Estimates, from a fitted model

Table. ML-estimated bandgap [eV].
Mg0.24Co2.76O4: 1.66
NiBiS3: 0.58
AlCuCl3: 4.17
CaCu3O4: 1.03
LaSSe: 1.61
KAg4S3: 1.31
GeLa2Te4: 0.65
Ga0.2Al1.8Se3: 3.03
Ti1.76V0.24O3: 0.26
ordered Rb0.5Na1.5SeO3: 4.81
Cd0.76Zn0.24Se: 1.84
Sc1.8In0.2Te3: 0.53
KTa3(SO6)2: 4.01
Na2SnAs2S6: 1.90
CsLi3Er1.7Y0.3Te5: 1.60
Al1.92Fe0.08O3: 4.79
KTi2P3: 0.27
YbHBr0.4Cl0.6: 1.98
Ge3O0.06N3.94: 3.26
Co4C10O9: 3.33
Se1.95MoO0.05: 1.46
PrScSe3: 1.28
Rb4Nb2S11: 2.29
Rb2Hg3S3O10: 3.94
ZnAl2TeS3 (space group P1): 3.42
K5SiAs3: 1.33
Cs5SnP3 (space group Pnma): 1.21
Ga2SnHgS6: 2.52
Tl3SnBS5: 1.95
SrCo2Ag5BiO8: 1.24
Ga0.24Br5.76Pb4Se: 2.52
Cs2IrBr6: 1.41